# Learned estimates of DFT results for known or invented materials (not first-principles results)

Calculations on Li₈Mg₄Hg₃ZnP₈ in #81 with ML-r2SCAN yield a hole effective mass of 0.6 m0.

Calculations on Bi2InSe4Cl in C2/m with ML-r2SCAN+rVV10 (remark: without LO-TO splitting) yield a highest phonon wavenumber at q = 0 (without LO–TO splitting) of 214 cm^-1.

With ML-r2SCAN+rVV10 with HSE06 band edges, we obtain for La_Hg in ordered Hg₀.₅Zn₀.₅Te in #122 (remark: further charges may be stable) an ε(0/+) − Ev of 1.0 eV.

With ML-r2SCAN, we obtain for iron nickel germanide (FeNi₂Ge₃) in #62 a predicted band gap of 0.0 eV.